Zr15Nb9N7 in Fmm2 | ML-HSE06 | predicted bandgap: 0.0 eV
crystalline TaVN2 electrode on amorphous ZrO2, with 7 O/nm² at the interface | ML-r2SCAN (remark: a learned potential made the glass; this method failed a lab check) | effective gate work function φm,eff: 5.0 eV
Ni2IrCu (100) in Cmmm | ML-r2SCAN | workfunction: 4.9 eV
Cs3Ag3Sb2 in R-3m | ML-HSE06 | clamped-ion dielectric permittivity ε(∞): 6.8
KLa5Te8 in I-4 | ML-DD-r2SCANH with spin-orbit coupling | predicted bandgap: 1.7 eV
MnTiTe4 (210) in P2/m | ML-r2SCAN+rVV10 | surface energy per unit area: 0.3 J/m²
Ge4TeO3 in P-1 | ML-GW (G₀W₀@HSE06) | predicted bandgap: 1.8 eV
junction between HgxMg1−xS (x = 0.1875) and InSb on a (001) GaAs substrate | ML-HSE06 + spin-orbit coupling (remark: this method failed a lab check) | conduction band step from Hg0.1875Mg0.8125S to InSb: -0.3 eV
junction between InxAl1−xAs (x = 0.75) and InxAl1−xAs (x = 0.5625) on a (001) InP substrate | ML-HSE06 + spin-orbit coupling (remark: this method failed a lab check) | valence band step from In0.5625Al0.4375As to In0.75Al0.25As: 0.2 eV
C20H15S3Nb in P-1 | ML-r2SCAN+rVV10 | predicted bandgap: 1.5 eV
Hf3ZrO8 in P1, Fe_Hf, in the growth limit that most favours this defect | ML-r2SCAN with HSE06 band edges (remark: further charges may be stable) | defect formation energy at mid-gap: 0.5 eV
amorphous Si58Al26La16 oxynitride with 22% N | ML-r2SCAN (remark: a learned potential made the glass) | E_form: -2.7 eV/atom
2L-InBi2Se4Cl | ML-r2SCAN+rVV10 (remark: this method failed a lab check) | work of separation: 0.31 J/m²
Ir(111) on YVO4(110) (zircon structure) | ML-r2SCAN+rVV10 (remark: this method failed a lab check) | work of separation: 1.0 J/m²
H4Pb4S4BrCl3 in Fmm2 | ML-r2SCAN+rVV10 | ΔHf: -0.7 eV/atom
4H-SiC with an amorphous Si0.6Pr0.4O1.8 overlayer | ML-r2SCAN with hybrid band edges (remark: a learned potential made the glass; this method failed a lab check; 4f levels left out) | conduction band step from 4H-SiC to Si0.6Pr0.4O1.8: 1.9 eV